Learned estimates of DFT results for real and hypothetical materials

When AlNi₅Zn₂ (space group I4/mmm, tetragonal) is calculated with ML-r2SCAN, the stiffness matrix element C66 is 99 GPa.